Learned estimates of DFT results for possibly hypothetical materials (not calculations):

a-HfO$_{2}$ with a CoCr metal gate / ML-r2SCAN (remark: a learned potential made the glass; this method failed a lab check) / effective metal work function 4.09 eV
Sc$_{2}$HfTiIr$_{4}$ (space group #8) / ML-r2SCAN / plasma frequency ω$_{p}$ 4.18 eV